# ML estimates for materials that may not exist

With ML-r2SCAN with HSE06 band edges, we obtain for Nb₃Au₂/β-Ga₂O₃(001) (remark: this method failed a lab check) an electron injection barrier of 0.09 eV.
With ML-r2SCAN with HSE06 band edges, we obtain for Ag3Sn on Si(110), with segregated Te (remark: this method failed a lab check) an electron injection barrier of 0.46 eV.
With ML-r2SCAN with HSE06 band edges, we obtain for YTe/β-Ga₂O₃(2̄01) (remark: this method failed a lab check) an electron injection barrier of -0.20 eV.
Calculations on Pd3P on 6H-SiC(0001) with ML-r2SCAN with HSE06 band edges (remark: this method failed a lab check) yield an electron injection barrier of 1.25 eV.
With ML-r2SCAN with HSE06 band edges, we obtain for ZrNi/GaAs(100) (remark: this method failed a lab check) an electron injection barrier of 0.50 eV.
Calculations on W₂B/InAlP₂(001) with ML-r2SCAN with HSE06 band edges (remark: this method failed a lab check) yield an electron injection barrier of 1.03 eV.
Calculations on Mo₅Si₃/SiGe(100) with ML-r2SCAN with HSE06 band edges (remark: this method failed a lab check) yield an electron injection barrier of 0.72 eV.
Calculations on Ti₂AlC/CdS(101̄0) with ML-r2SCAN with HSE06 band edges (remark: this method failed a lab check) yield an electron injection barrier of 0.08 eV.
With ML-r2SCAN with HSE06 band edges, we obtain for Ti₃Cu₄/H-terminated diamond(100) (remark: this method failed a lab check) an electron injection barrier of 4.69 eV.
With ML-r2SCAN with HSE06 band edges, we obtain for ZrAl₃/AlGaN₂(0001̄) (remark: this method failed a lab check) an electron injection barrier of 1.47 eV.
With ML-r2SCAN with HSE06 band edges, we obtain for TiFe/InGaP₂(110) (remark: this method failed a lab check) an electron injection barrier of 0.70 eV.
Calculations on Mo₃Ge/O-terminated diamond(110) with ML-r2SCAN with HSE06 band edges (remark: this method failed a lab check) yield an electron injection barrier of 3.51 eV.
With ML-r2SCAN with HSE06 band edges, we obtain for Pt₃In/ZnO(0001̄) (remark: this method failed a lab check) an electron injection barrier of 0.38 eV.
Calculations on MoPt2Si3 on Si(001) with ML-r2SCAN with HSE06 band edges (remark: this method failed a lab check) yield an electron injection barrier of 0.70 eV.
With ML-r2SCAN with HSE06 band edges, we obtain for Ta3Au on Si(110), with segregated Ir (remark: this method failed a lab check) an electron injection barrier of 0.55 eV.
With ML-r2SCAN with HSE06 band edges, we obtain for MgEr/InAlAs₂(001) (remark: this method failed a lab check; 4f levels left out) an electron injection barrier of 0.19 eV.
With ML-r2SCAN with HSE06 band edges, we obtain for TaPt₃/SiGe(100) (remark: this method failed a lab check) an electron injection barrier of 0.75 eV.
With ML-r2SCAN with HSE06 band edges, we obtain for Ga/H-terminated diamond(111) (remark: this method failed a lab check) an electron injection barrier of 4.87 eV.
With ML-r2SCAN with HSE06 band edges, we obtain for HfRh₃/CdSe(0001̄) (remark: this method failed a lab check) an electron injection barrier of 0.12 eV.
Calculations on TaRu/Ga₂AsSb(001) with ML-r2SCAN with HSE06 band edges (remark: this method failed a lab check) yield an electron injection barrier of 0.13 eV.
Calculations on YB₁₂/InGaAs₂(110) with ML-r2SCAN with HSE06 band edges (remark: this method failed a lab check) yield an electron injection barrier of -0.21 eV.
Calculations on Ir₂P/3C-SiC(100) with ML-r2SCAN with HSE06 band edges (remark: this method failed a lab check) yield an electron injection barrier of 0.56 eV.
With ML-r2SCAN with HSE06 band edges, we obtain for ErSb/GaN(0001̄) (remark: this method failed a lab check; 4f levels left out) an electron injection barrier of 0.44 eV.
With ML-r2SCAN with HSE06 band edges, we obtain for TiRu on GaP(001) (remark: this method failed a lab check) an electron injection barrier of 1.03 eV.
With ML-r2SCAN with HSE06 band edges, we obtain for CaAu₅/AlGaN₂(0001) (remark: this method failed a lab check) an electron injection barrier of 1.77 eV.
Calculations on PdSn₃/F-terminated diamond(100) with ML-r2SCAN with HSE06 band edges (remark: this method failed a lab check) yield an electron injection barrier of 1.36 eV.
With ML-r2SCAN with HSE06 band edges, we obtain for TaV2 on ZnO(0001) (remark: this method failed a lab check) an electron injection barrier of -0.64 eV.
Calculations on BePd on ZnS(001) with ML-r2SCAN with HSE06 band edges (remark: this method failed a lab check) yield an electron injection barrier of 1.32 eV.
Calculations on HfCo2 on AlGaN2(10-10) with ML-r2SCAN with HSE06 band edges (remark: this method failed a lab check) yield an electron injection barrier of 1.73 eV.
Calculations on NbB/diamond(110) with ML-r2SCAN with HSE06 band edges (remark: this method failed a lab check) yield an electron injection barrier of 4.34 eV.
With ML-r2SCAN with HSE06 band edges, we obtain for MoB/H-terminated diamond(111) (remark: this method failed a lab check) an electron injection barrier of 4.77 eV.
Calculations on Pt₅Ga₃/Si(100), with Mg segregated at the interface with ML-r2SCAN with HSE06 band edges (remark: this method failed a lab check) yield an electron injection barrier of 0.61 eV.